Estimates, from a fitted model

# ML-estimated Debye temperature [K]; ML-estimated mean atomic volume [Å³/atom]; ML-estimated total thermal conductivity [W/(m K)]; ML-estimated shear modulus [GPa]; ML-estimated Young's modulus [GPa]
RhSnTi$_{2}$: 317 16.66 5.5 48.6 130
Ga$_{2}$Sb: 215 23.2 29 24.0 64
Nd3Zr2Ag3Se10: 207 25.1 0.75 24.2 62
ClMn$_{3}$O: 355 15.31 4.1 39.9 100
Co$_{10}$Ge$_{2}$Ho: 368 12.64 10 66 180
Ag$_{9}$Ce$_{2}$Mn$_{3}$P$_{7}$: 239 17.91 0.9 34.6 90
V0.78Nb0.22: 327 14.80 15 41.0 110
ScTi3AgTe5Se3: 194 24.9 0.73 21.7 55
Cr$_{2}$F$_{7}$: 392 12.10 3.3 30.6 69
CHf$_{2}$LuV$_{2}$: 264 17.15 14 60 150
La2Ir2O7 (Fd-3m): 402 12.77 3.3 69 180
Na$_{0.9}$Li$_{0.1}$OsO$_{3}$: 457 11.10 6.2 70 170
tetragonal CuGa$_{3}$Sr (I4mm, tetragonal): 305 19.93 35 36.7 90
La3Ga2Co2N3: 325 16.58 6.4 60 150
CoLaP: 316 19.27 5.6 44.7 120
MnTi$_{2}$: 427 15.10 21 54 140